Estimates only: a machine-learned model predicted what each named method would give, and no value below is a calculation or measurement. Some random noise has been added.

In this work, the binding energy (neutral defects, isolated defects minus complex) for Bi on C's site next to Mn on Si's site in 3C-SiC (F-43m) at the surrogate HSE06 hybrid DFT level is 3.13 eV.
Based on surrogate r2SCAN meta-GGA, the dopant segregation energy (positive if the dopant prefers the semiconductor interior to every interface site) for Be substituting for Si sitting between the Fe₃Si film and the Si(111) surface (remark: an idealized interface) is estimated at -2.0 eV.
The surrogate HSE06 hybrid DFT functional places the Eb (energy cost of separating the pair) for neutral defects for Pt in an interstitial position next to Ge incorporated on the Si sublattice in sinoite (Si2N2O) at about 0.76 eV.
The surrogate r2SCAN meta-GGA value of the interface segregation energy (referenced to the dopant inside the semiconductor, negative if the best interface site attracts it) for substitutional Sb on the Ge site at the buried interface of VSi₂ (CrSi2 type)-covered Ge(001) (remark: an idealized interface) is -1.0 eV.
Turning to a complex of a vacancy on the arsenic sublattice and magnesium replacing boron in zinc-blende BAs, the surrogate HSE06 hybrid DFT binding energy (positive if they attract) (between neutral defects) amounts to 3.2 eV.
The entry for an interface holding 0.50 ML of Mg between Sb(0001) and ilmenite-structured MgTiO₃(10-14) (remark: not checked against measurements) records the surrogate r2SCAN meta-GGA separation energy per unit area (after relaxation, impurity kept on the side that minimizes the energy) as about 0.7 J m⁻².
